Machine-learning estimates, not calculations

| Formula | Symmetry | Case | Theory | Result |
|---|---|---|---|---|
| ordered Hf0.5Zr0.5O2 | Pc, no. 7 | complex formed by an yttrium-for-zirconium substitution and a phosphorus-for-zirconium substitution, alloy in an ordered configuration | ML-predicted hybrid DFT (HSE06) | binding energy (positive if they attract) (Fermi level at mid-gap) 0.43 eV |
| monoclinic HfO2 | - | complex formed by a hafnium interstitial and a titanium-for-hafnium substitution | estimated hybrid DFT (HSE06) | binding energy (positive if they attract) (Ti_Hf(0) + Hf_i(+3) → Ti_Hf–Hf_i(+3)) 1.44 eV |
| bixbyite In2O3 | Ia-3 | Mg on In's site next to interstitial Li | ML-hybrid DFT (HSE06) | binding energy (positive if they attract) (Fermi level at mid-gap) 0.64 eV |
| β-Ga2O3 | - | complex formed by a gallium interstitial and a boron-for-gallium substitution | surrogate hybrid DFT (HSE06) | binding energy (positive if they attract) (B_Ga(0) + Ga_i(+1) → B_Ga–Ga_i(+1)) 1.97 eV |